Surrogate-model predictions

- orthorhombic Pt2Ge3(100)/cubic YMg(111) junction: estimated r²SCAN+rVV10 work of interfacial separation 3.47 J m-2
- orthorhombic Cu3Sn(100)/orthorhombic SrNbO3(010) junction: estimated r²SCAN+rVV10 work of interfacial separation 1.33 J m-2
- Pmmn CuTe(001) on I41md NbAs(001): estimated r²SCAN+rVV10 work of interfacial separation 2.21 J m-2
- tetragonal Sn(110)/tetragonal NbRu(101) junction: estimated r²SCAN+rVV10 work of interfacial separation 2.76 J m-2